Surrogate-model predictions:

At the ML-HSE06 + SOC level, In0.625Al0.375As0.625Sb0.375/InAs0.1875P0.5Sb0.3125 on GaSb(001) (remark: this method failed a lab check) shows an electron barrier from the first layer into the second of -0.30 eV.
According to ML-r²SCAN, La₄Sc₄PS₁₀Cl (space group No. 1) has a predicted band gap of 1.65 eV.